However they are worded, all statements below give machine-learned estimates of the named method's results, not calculations or measurements. Some random noise has been added.

Note on a layer of W(110) on a substrate of V-terminated V3Si(001) (A15 type) with 0.17 ML of B sandwiched between them (remark: this method has passed no lab check, and failed one on pairs that react): relaxed separation energy per unit area with ML-predicted r2SCAN+rVV10 is 4.9 J/m2.
Within ML-predicted r2SCAN+rVV10, the work of separation (relaxed, with the impurity staying on whichever surface gives the lower energy) for an interface holding Cr at a dose of 9.4e14 cm^-2 between Cr(110) and Pd2Si(10-11) (Fe2P type) (remark: this method has passed no lab check, and failed one on pairs that react) comes to about 3.79 J/m2.
System: Ga occupying one Si site in the interfacial region of Yb/Si(110) (remark: an idealized interface); functional: ML-predicted r²SCAN; minimum segregation energy (interface minus semiconductor interior, at the most favourable site): about -1.5 eV.
For the segregation energy (negative when the best interface site is more stable than a site inside the semiconductor) for an extra Cr atom between lattice sites at the interface between Er5Si3 and Si(111) (remark: an idealized interface), the ML-predicted r²SCAN value is -2.29 eV.
[ML-predicted HSE] The binding energy (positive if they attract) (between neutral defects) for H_i–Br_O in corundum (Al2O3) is -0.8 eV.
ML-predicted HSE predicts the binding energy E_b (neutral defects, isolated defects minus complex) for the V_O–Nbᵢ complex in ceria (CeO₂) (Fm3̄m) to be 1.29 eV.
For a rhenium substitutional next to a ruthenium interstitial in diamond-cubic germanium, the complex binding energy for neutral pair from neutral constituents (positive if bound) at the ML-predicted HSE level of theory is 1.7 eV.
In the case of a complex of Ag at an interstitial site and a vanadium substitutional on Si in zircon (ZrSiO4), the complex binding energy (neutral pair from neutral constituents, isolated defects minus complex) from ML-predicted HSE is 0.73 eV.
ML-predicted HSE predicts the binding energy for neutral defects (energy cost of separating the pair) for the complex formed by a substitutional ruthenium impurity at the boron site and interstitial platinum in cubic boron arsenide (F-43m) to be about 1.87 eV.
Note on a Sc substitutional on Sn complexed with Cl at an interstitial site in rutile tin dioxide (P4$_{2}$/mnm, tetragonal): binding energy of the complex (neutral pair from neutral constituents, positive if bound) with ML-predicted HSE is 1.24 eV.
At the ML-predicted r²SCAN level, the work of separation (relaxed, with the impurity staying on whichever surface gives the lower energy) for Cd(0001) on ZrC(001) (rock salt type) with P at a dose of 8.1e14 cm^-2 where the two meet (remark: not checked against measurements) is 0.12 J/m2.
